Surrogate-model predictions

compound, theory, work of separation per unit area [J/m2]
orthorhombic dicalcium stannide (001)/rhombohedral gallium oxide (01-12) interface, estimated r2SCAN+rVV10, 1.6
hexagonal zirconium(10-10)/tetragonal diiron boride (211) interface, estimated r2SCAN+rVV10, 4.15